1. monolayer GaTe on a TiN (110) electrode: ML-r²SCAN+rVV10 unrelaxed separation energy per unit area 1.06 J m-2
2. Ti3Mn2O8 [C2/m, #12]: ML-r²SCAN+U (remark: without LO-TO splitting) maximum zone-center phonon frequency (no LO-TO splitting) 690 cm⁻¹
3. melt-quenched amorphous Si0.277C0.723:H (17 at.% H, mass density 2.700 g cm⁻³): ML-r²SCAN+rVV10 (remark: a learned potential made the glass) formation energy relative to the pure elements 0.37 eV/atom
4. InNb3O6 [F-43m]: ML-DFT-r2SCAN shear modulus 48.5 GPa
5. TaTiHf2N [P4/mmm, #123]: ML-DFT-r2SCAN shear modulus 104 GPa
6. RhSn2/GaP (001) interface: ML-r²SCAN with HSE06 band edges (remark: this method failed a lab check) n-type barrier height 1.33 eV
7. Sr2BaF6 [I4/mmm, #139], lithium substitutional on strontium (Li_{Sr}), under the most favorable growth conditions for the defect: ML-r²SCAN with HSE06 band edges (remark: further charges may be stable) E_form (EF at midgap) -0.23 eV
8. Ir2CuO6 [R3m, #160]: ML-DFT-r2SCAN enthalpy of formation -0.74 eV/atom
9. AlNd2CO6 [P2_1/c, #14], (001) surface: ML-DFT-r2SCAN (remark: 4f levels left out) ionization energy 4.45 eV
10. RuCr3O6 [C2, #5]: ML-DFT-r2SCAN effective mass of electrons 5.8 m0
11. V3LaO9 [P2_1/m, #11], arsenic substitutional on oxygen (As_{O}), under the most favorable growth conditions for the defect: ML-r²SCAN with HSE06 band edges (remark: further charges may be stable) E_form (EF at midgap) 4.10 eV
12. amorphous Ge29Ga11Te42As18: ML-DFT-HSE06 (remark: a learned potential made the glass) predicted band gap (tail states excluded) 1.41 eV
13. Pb4SeBr6 [Imm2, #44]: ML-r²SCAN+rVV10 effective mass of electrons 0.54 m0
14. film of Si0.8Ta0.2O1.28N0.55 on Si: ML-r²SCAN with hybrid band edges (remark: a learned potential made the glass; this method failed a lab check) conduction band offset (Si0.8Ta0.2O1.28N0.55 relative to Si) 1.48 eV
15. CdCu2GeTe3S [Cm, #8], barium substitutional on copper (Ba_{Cu}): ML-r²SCAN+rVV10 with HSE06 band edges (remark: further charges may be stable) (+/0) thermodynamic transition level above the valence band edge 0.76 eV
16. Sc3Mn4Co [R-3m]: ML-DFT-r2SCAN shear modulus 50 GPa
17. crystalline ZrC on amorphous Al2O3: ML-DFT-r2SCAN (remark: a learned potential made the glass; this method failed a lab check) WF_eff 4.32 eV
18. K2Gd6Zr5O20 [P-1]: ML-DFT-r2SCAN r2SCAN-BTE orientationally averaged lattice thermal conductivity at room temperature in the isotopically pure limit 3.03 W/(m·K)
19. NbMn2Co4Sb4 [P4/mmm]: ML-DFT-r2SCAN K0 99 GPa
20. CaSrSi2As4 [P-1, #2]: ML-DFT-r2SCAN enthalpy of formation -0.74 eV/atom
21. MgAlSbTe [R3m]: ML-DFT-HSE06 predicted bandgap 2.20 eV
22. ScNi/Ge (111) interface: ML-r²SCAN with HSE06 band edges (remark: this method failed a lab check) n-type barrier height 0.32 eV
23. NaPdCd [F-43m, #216]: ML-r²SCAN+rVV10 predicted bandgap 0.00 eV
24. cubic Co2FeSi (100)/trigonal CaMg2N2 (0001): ML-r²SCAN+rVV10 (remark: this method failed a lab check) work of separation W_sep 1.99 J m-2
25. film of In2O3 on Ga2AsP: ML-r²SCAN with hybrid band edges (remark: a learned potential made the glass; this method failed a lab check) conduction band offset (In2O3 relative to Ga2AsP) -1.73 eV
26. LiBaLuS3 [C2/m], (131) surface: ML-r²SCAN+rVV10 surface energy 0.60 J m-2
27. melt-quenched amorphous Al-Si-O-N (cation ratio Al:Si = 58:42, N/(N+O) = 0.21): ML-DFT-HSE06 (remark: a learned potential made the glass) predicted Eg including tail states 4.51 eV
28. amorphous Sn8Te36P56: ML-r²SCAN+rVV10 (remark: a learned potential made the glass) modulus of elasticity 26.2 GPa
29. SnSiO4 [Cmmm, #65], nitrogen substitutional on oxygen (N_{O}): ML-r²SCAN with HSE06 band edges (remark: further charges may be stable) (+/0) thermodynamic transition level above the valence band edge 0.42 eV
30. Li10ScZn2P3Se12S4 [Ima2]: ML-DFT-r2SCAN r2SCAN-BTE orientationally averaged lattice thermal conductivity at room temperature in the isotopically pure limit 1.32 W/(m·K)
31. crystalline Ba3Ga on amorphous HfO2: ML-DFT-r2SCAN (remark: a learned potential made the glass; this method failed a lab check) WF_eff 3.24 eV
32. melt-quenched amorphous silicon lanthanum oxide (La/(Si+La) = 0.23): an ML model of a learned potential specific mass 3.17 g/cm3